Estimates for ideal, clean interfaces

When Pm-3m RuAl(110) on I4/mmm Ba2ZrO4(001) is calculated with ML-predicted r2SCAN+rVV10 (remark: this method failed a lab check: work of separation), the separation work is 1.08 J/m².
We ran ML-predicted r2SCAN+rVV10 on the BiInO3(100) (Pna21)/BaTiO3(11-20) (R3m) interface and found that its separation work is 2.26 J/m².
We ran ML-predicted r2SCAN+rVV10 on P-6m2 LiPd(10-11) on C2/m TaAs2(20-1) and found that its separation work is 2.28 J/m².
When Pm-3m VIr3(110) on Fm-3m ZrC(100) is calculated with ML-predicted r2SCAN+rVV10, the separation work is 3.39 J/m².
When the V3Si(110) (Pm-3n)/CdUO4(010) (Cmmm) interface is calculated with ML-predicted r2SCAN+rVV10 (remark: this method failed a lab check: work of separation), the separation work is 3.35 J/m².
We ran ML-predicted r2SCAN+rVV10 on the BaMoO3(110) (Pm-3m)/NbRh3(100) (Pm-3m) interface and found that its separation work is 2.21 J/m².
When the AgMg(110)/CuAl2-structured Ni2B(101) interface is calculated with ML-predicted r2SCAN+rVV10 (remark: this method has passed no lab check, and failed one on pairs that react), the ideal work of separation (W_sep) is 2.96 J/m².
We ran ML-predicted r2SCAN+rVV10 on the TaN(11-20) (P-6m2)/MoC(11-20) (P-6m2) interface and found that its separation work is 7.23 J/m².
When the BaO(100) (Fm-3m)/PbF4(001) (I4/mmm) interface is calculated with ML-predicted r2SCAN+rVV10, the separation work is 1.15 J/m².
We ran ML-predicted r2SCAN+rVV10 on the TiAl3(112) (I4/mmm)/NaHF2(11-20) (R-3m) interface (remark: this method failed a lab check: work of separation) and found that its separation work is 0.76 J/m².
When the ZnSnP2(100) (I-42d)/AlP(110) (F-43m) interface is calculated with ML-predicted r2SCAN+rVV10, the separation work is 1.1 J/m².
When the IrF3(01-12) (R-3c)/AlGaN2(010) (Pmc21) [wurtzite (10-10)] interface is calculated with ML-predicted r2SCAN+rVV10, the separation work is 1.57 J/m².
We ran ML-predicted r2SCAN+rVV10 on the MoO2(100) (P42/mnm)/HfC(100) (Fm-3m) interface and found that its separation work is 1.35 J/m².
We ran ML-predicted r2SCAN+rVV10 on the VH2(110) (Fm-3m)/XeF4(10-2) (P21/c) interface (remark: this method failed a lab check: work of separation) and found that its separation work is 4.38 J/m².
When the HfH2(101) (I4/mmm)/CuSe2(010) (Pnnm) interface is calculated with ML-predicted r2SCAN+rVV10, the separation work is 2.07 J/m².
We ran ML-predicted r2SCAN+rVV10 on the CdSiAs2(101) (I-42d)/LiI(110) (Fm-3m) interface and found that its separation work is 0.37 J/m².